CuF₂ (P2₁/c, monoclinic) was studied in ML-PBEsol+U, where its electronic contribution to the dielectric constant equals 3.0.
EuBi₂S₄ (Pnma, orthorhombic) was studied in ML-DFT (r2SCAN), where its ion-clamped dielectric constant (r²SCAN) equals 11.
Within ML-hybrid DFT (HSE06), C₁₁H₁₂N₂O (P2₁, monoclinic) is found to have an electronic contribution to the dielectric constant of 2.8.
Within ML-r2SCAN+U and HSE06, Cr₆Cu₈Ge₄O₂₁ (P312, trigonal) is found to have an electronic contribution to the dielectric constant of 4.7.
Within ML-hybrid DFT (HSE06), La2FeAlO6 (R-3) is found to have an electronic contribution to the dielectric constant of 4.7.
SrY4SiGe2O13 (P1) was studied in ML-r2SCANh, where its electronic contribution to the dielectric constant equals 3.4.
Within ML-r2SCAN and r2SCAN+rVV10, Ge2SiS4 (P63) is found to have an electronic contribution to the dielectric constant of 6.2.
Within ML-hybrid DFT (HSE06), TiZn₂Co₂GeO₈ (P2₁/m, monoclinic) is found to have an electronic contribution to the dielectric constant of 4.2.
Ba₃Lu₄Te₉ (P2/m, monoclinic) was studied in ML-r2SCAN0, where its electronic contribution to the dielectric constant equals 6.5.
Ba₂SnO₄ (P4/mmm, tetragonal) was studied in ML-DFT (r2SCAN), where its ion-clamped dielectric constant (r²SCAN) equals 4.0.
Within ML-r2SCAN and PBEsol+U, LiCd₂InSb₄ (Pc, monoclinic) is found to have an electronic contribution to the dielectric constant of 21.
Within ML-r2SCAN and r2SCAN+rVV10, KInVCl₆ (P3̄1c, trigonal) is found to have an electronic contribution to the dielectric constant of 2.9.
HfMg₂ZrO₆ (P2₁/m, monoclinic) was studied in ML-DFT (r2SCAN), where its ion-clamped dielectric constant (r²SCAN) equals 4.1.
Er₂SiO₅ (C2/c, monoclinic) was studied in ML-DFT (r2SCAN), where its electronic contribution to the dielectric constant equals 3.3.
ZnMgSe2 (I-42d) was studied in ML-DFT (r2SCAN), where its ion-clamped dielectric constant (r²SCAN) equals 5.2.
AcHfNbO₆ (Pna2₁, orthorhombic) was studied in ML-PBE0, where its electronic contribution to the dielectric constant equals 4.3.